# Learned estimates of DFT results for possibly hypothetical materials

## Sr3Zn5Pt4O16 (space group P2), (001) surface
ML-r²SCAN results
ionization potential: 3.70 eV

## BaScInO4 (space group P2/m), (001) surface
ML-r²SCAN results
ionization potential: 2.99 eV

## C$_{26}$H$_{22}$O$_{2}$N$_{6}$S$_{16}$ (space group P$\bar{1}$), (010) face
ML-r2SCAN+rVV10 results
ionization potential: 4.72 eV

## Mn$_{6}$MgLiO$_{12}$ (space group C2/m), (001) face
ML-r²SCAN results
ionization potential: 4.72 eV

## C$_{18}$H$_{28}$N$_{2}$O$_{2}$ (space group P$\bar{1}$), (010) face
ML-r²SCAN results
ionization potential: 4.85 eV

## NiCaO$_{3}$ (space group P6$_{3}$/mmc), (10$\bar{1}$3) face
ML-r2SCAN+U results
ionization potential: 5.67 eV

## OsLi$_{6}$N$_{4}$ (space group P4$_{2}$/nmc), (001) face
ML-r²SCAN results
ionization potential: 2.67 eV

## AlKAs$_{2}$S$_{5}$ (space group P1), (101) face
ML-r²SCAN results
ionization potential: 5.33 eV